Neural-network predictions (not simulated directly)

ML-DFT (r2SCAN) run on Cd3F21Ge2Pd2Rb3 in Imm2 (remark: without LO-TO splitting) finished: top zone-centre optical mode = 660 cm-1
ML-DFT (r2SCAN) run on Al2GeO5 in Pnnm (remark: without LO-TO splitting) finished: top zone-centre optical mode = 989 cm-1